Estimates from a network trained on simulations for possibly hypothetical materials (not calculations).

compound & space group & method & remark & result \\
\hline
triclinic Mg$_2$BrSbO$_6$ & P1, No. 1 & ML-r2SCAN+U & - & effective mass of holes 4.7 m₀ \\
nickel-niobium-tantalum-boron metallic glass (77 at.% Ni, 15 at.% Nb, 3 at.% Ta and 5 at.% B) & - & ML-r²SCAN & a learned potential made the glass; the modulus is about 15% above a fully relaxed glass's & Young's modulus (Y) 136 GPa \\